Neural-network predictions for known or invented materials.

crystal, theory, remark, static dielectric constant
(Zn₀.₇₅Mg₀.₂₅)O glass, ML-DFT (r2SCAN), a learned potential made the glass, 11.2
amorphous Ga69Ge31 oxide, ML-DFT (r2SCAN), a learned potential made the glass, 10.2